| compound | space group | system | theory | remark | result |
|---|---|---|---|---|---|
| stack of two MoMnTeO₆ monolayers | - | - | ML-r2SCAN+rVV10 | this method failed a lab check | ideal work of separation 0.541 J/m² |
| amorphous Ge32Te55Se13 | - | - | ML-r2SCAN+rVV10 | a learned potential made the glass | modulus of elasticity 20.7 GPa |
| Mg₂Sc₂Te₅ | Cm, #8 | N substituting for Te (NTe) | an ML model of the study of a defect (r2SCAN+rVV10, against HSE06's band edges) | further charges may be stable | E_f(defect) at EF = (EV + EC)/2 for the most favorable chemical potentials 1.02 eV |
| Sc₁₁Mg₉Pd₄ | Cmmm, #65 | - | ML-r²SCAN | - | plasma frequency 2.44 eV |
| ScPd₃ on O-terminated diamond(001) | - | - | ML-r2SCAN with HSE06 band edges | this method failed a lab check | n-type Schottky barrier height 3.59 eV |
| Mg₂Sc₂Se₅(110) slab | P2/m, #10 | - | ML-r2SCAN+rVV10 | - | surface energy σ 0.62 J/m² |
| Ni₅InSe | P4/mmm, #123 | - | ML-r²SCAN | - | heat of formation -0.07 eV/atom |
| AlAs₀.₉₃₇₅P₀.₀₆₂₅/Hg₀.₃₁₂₅Cd₀.₅₆₂₅Mg₀.₁₂₅S, coherently strained to (001)-oriented InP | - | - | ML-HSE06 + spin-orbit coupling | this method failed a lab check | electron barrier from AlAs₀.₉₃₇₅P₀.₀₆₂₅ into Hg₀.₃₁₂₅Cd₀.₅₆₂₅Mg₀.₁₂₅S -0.88 eV |
| amorphous Co62Zr25P13 | - | - | ML-r²SCAN | a learned potential made the glass | density ρ 7.75 g/cm3 |
| Ga in Cu at 400 K | - | - | ML-r²SCAN | - | segregation free energy at grain boundaries (ΔF_seg) -0.23 eV |
| SiO₂-SrO-La₂O₃ glass (33.7 mol% SrO and 8.7 mol% La₂O₃, balance SiO₂) | - | - | an ML model of a learned potential | - | density ρ 3.79 g/cm3 |
| CaO/Y₂O₃-doped SiO₂ glass (11.8 mol% CaO and 7 mol% Y₂O₃) | - | - | ML-r2SCAN+rVV10 | a learned potential made the glass | modulus of elasticity 70 GPa |
| BeSiN₂(010)/Tm₂O₂S(0001) junction | - | - | ML-r2SCAN+rVV10 with HSE06 band edges | 4f levels left out | hole barrier from BeSiN₂ into Tm₂O₂S -0.06 eV |
| Nb₂FeCoSb₂ | P-4m2, #115 | - | ML-r²SCAN | - | heat of formation -0.25 eV/atom |
| CrMoN₂(10-13) slab | P-3m1, #164 | - | ML-r²SCAN | - | workfunction 4.00 eV |
| Be₃Se₂S | Cc, #9 | - | ML-r²SCAN | - | B0 85 GPa |